Estimated by a model fitted to DFT

film of MnIr(110) [P4/mmm] on BiAlO3(11-20) [R3c] by estimated r²SCAN+rVV10 (remark: this method failed a lab check: work of separation) → W_sep 2.4 J m⁻²
Cmcm ZrSi2(010) on I-4 Cu2ZnSnS4(001) by estimated r²SCAN+rVV10 (remark: this method failed a lab check: work of separation) → W_sep 2.5 J m⁻²
film of V8N(110) [P4_2/mnm] on Ir(100) [Fm-3m] by estimated r²SCAN+rVV10 → W_sep 6.2 J m⁻²
film of Bi2Ru2O7(100) [Fd-3m] on Ba2ZrS4(001) [I4/mmm] by estimated r²SCAN+rVV10 (remark: this method failed a lab check: work of separation) → W_sep 1.2 J m⁻²
film of Nb3Au(110) [Pm-3n] on Sc4C3(110) [I-43d] by estimated r²SCAN+rVV10 (remark: this method failed a lab check: work of separation) → W_sep 3.2 J m⁻²
film of NbAu2(11-20) [P6/mmm] on YCo5(0001) [P6/mmm] by estimated r²SCAN+rVV10 → W_sep 4.3 J m⁻²
Fm-3m RbBr(110) on Fm-3m CsF(110) by estimated r²SCAN+rVV10 → W_sep 0.3 J m⁻²
film of LiCl(100) [Fm-3m] on HgCdTe2(112) [P-4m2] [zincblende (110)] by estimated r²SCAN+rVV10 → W_sep 0.2 J m⁻²
film of Zr(0001) [P6_3/mmc] on YOF(0001) [R-3m] by estimated r²SCAN+rVV10 (remark: this method failed a lab check: work of separation) → W_sep 0.8 J m⁻²
film of Ti3AlC(100) [Pm-3m] on GdInO3(10-10) [P6_3cm] by estimated r²SCAN+rVV10 (remark: this method failed a lab check: work of separation) → W_sep 2.7 J m⁻²
film of VTc(110) [Pm-3m] on CdSe(0001)A [P6_3mc] by estimated r²SCAN+rVV10 (remark: this method failed a lab check: work of separation) → W_sep 2.1 J m⁻²
film of Mo(110) [Im-3m] on ScTe(10-10) [P6_3/mmc] by estimated r²SCAN+rVV10 → W_sep 1.5 J m⁻²